These calculated values have been blurred a little, so none is exact

approximate HSE06 run on monoclinic hafnia (space group P2_1/c), vacancy-tin pair (V_Hf–Sn_Hf) (remark: the host may rearrange around Sn_Hf–v_Hf(-1); the host may rearrange around Sn_Hf–v_Hf(-2); Sn_Hf–v_Hf can rearrange into a lower defect) finished: transition level above valence band (-1/-2) = 2.43 eV
approximate HSE06 run on α-aluminum oxide (space group R-3c), zinc-carbon pair (Zn_Al–C_Al) finished: binding energy (positive if they attract) (C_Al(-1) + Zn_Al(-1) → C_Al–Zn_Al(-2)) = 0.01 eV
approximate HSE06 run on monoclinic zirconium dioxide, oxygen-tantalum pair (O_i–Ta_Zr) (remark: Ta_Zr–O_i(-2) is lower with its parts further apart) finished: binding energy (positive if they attract) (Fermi level at the conduction band's bottom) = -0.11 eV
approximate HSE06 run on alpha-quartz silicon dioxide (space group P3_221), sulfur-magnesium pair (S_O–Mg_Si) finished: binding energy (positive if they attract) (Fermi level at mid-gap) = 1.58 eV
approximate HSE06 run on hafnon (hafnium orthosilicate), hydrogen-vacancy pair (H_i–V_Hf) (remark: the host may rearrange around v_Hf–H_i(+2); the host may rearrange around v_Hf(+1)) finished: binding energy (positive if they attract) (v_Hf(+1) + H_i(+1) → v_Hf–H_i(+2)) = 1.51 eV
approximate HSE06 run on HZO (space group Pc), hydrogen-magnesium pair (H_i–Mg_Hf), ordered alloy structure finished: binding energy (positive if they attract) (Mg_Hf(-2) + H_i(+1) → Mg_Hf–H_i(-1)) = 0.61 eV
approximate HSE06 run on gallium(III) nitride, sulfur-oxygen pair (S_N–O_N) finished: transition level above valence band (+2/0) = 3.45 eV
approximate HSE06 run on silicon, chromium-zinc pair (Cr_i–Zn_Si) finished: transition level above valence band (0/-1) = 0.76 eV
approximate HSE06 run on rutile GeO2 (space group P42/mnm), F on O's site next to interstitial H finished: binding energy (positive if they attract) (Fermi level at mid-gap) = 0.1 eV
approximate HSE06 run on 4H-silicon carbide, sulfur-germanium pair (S_C–Ge_Si) finished: transition level above valence band (+2/+1) = 3.19 eV
approximate HSE06 run on β-silicon nitride, oxygen-carbon pair (O_i–C_Si) (remark: some electrons of C_Si–O_i(-6) may be the host's own; C_Si–O_i(-6) may not be converged; C_Si–O_i can rearrange into a lower defect; C_Si(-4) can rearrange into a lower defect; some electrons of C_Si(-4) may be the host's own; C_Si(-4) may not be converged; the host may rearrange around O_i(-2)) finished: binding energy (positive if they attract) (C_Si(-4) + O_i(-2) → C_Si–O_i(-6)) = -1.77 eV
approximate r2SCAN run on indium(III) phosphide, interstitial manganese (Mn_i) diffusion, charge state +2, unpaired electrons: 5 finished: migration barrier (in all three dimensions) = 1.32 eV
approximate HSE06 run on c-boron arsenide, vacancy-arsenic pair (V_B–As_B) finished: transition level above valence band (+1/0) = 0.74 eV
approximate HSE06 run on C (space group Fd-3m), B on C's site next to Ge on C's site finished: binding energy (positive if they attract) (Fermi level at the valence band's top) = 0.9 eV